Output of a DFT surrogate for materials that may not exist

ML-r²SCAN+rVV10 with HSE06 band edges run on AuIn2(111) contact to palladium disulfide monolayer (remark: this method failed a lab check) finished: n-SBH = 0.5 eV
ML-r²SCAN+rVV10 with HSE06 band edges run on titanium nitride (110) contact to phosphorene monolayer (remark: this method failed a lab check) finished: n-SBH = 0.4 eV